Values estimated by a neural network for materials that may not exist:

HfSnSi (Pnma) | ML-DFT (r2SCAN) | resistivity ρ at 300 K: 27.1 uOhm cm